W2Mo2P3Te2 in R3m, (01-15) surface by ML-r2SCAN => E_surf 1.17 J/m^2
AgCuHfTe3 in C2/m, No. 12, (100) facet by ML-r2SCAN+rVV10 => ionization potential (IP) 4.80 eV
amorphous S62Te20Mg9Si9 oxide by ML-r2SCAN (remark: a learned potential made the glass) => low-frequency dielectric constant 8.8
β-AlIn0.25Ga0.75O3/β-AlIn0.5Ga0.5O3 on β-Ga2O3(001) by an ML model of a dielectric-dependent hybrid + SOC (remark: this method failed a lab check) => VBO (β-AlIn0.25Ga0.75O3 − β-AlIn0.5Ga0.5O3) -0.19 eV
β-Al1.25In0.25Ga0.5O3/β-In0.25Ga1.75O3 on β-Al0.25In1.75O3(010) by an ML model of a dielectric-dependent hybrid + SOC (remark: this method failed a lab check) => VBO (β-Al1.25In0.25Ga0.5O3 − β-In0.25Ga1.75O3) -0.11 eV
a-S41Se25Y34 by ML-r2SCAN+rVV10 (remark: a learned potential made the glass) => ΔE_form -1.84 eV per atom
F4NiSn in C2, No. 5 by ML-r2SCAN+U+rVV10 => electron effective mass 1.58 m_0
Bi3Fe2NaO12 in P-1, No. 2 by ML-HSE06 => estimated Eg 1.37 eV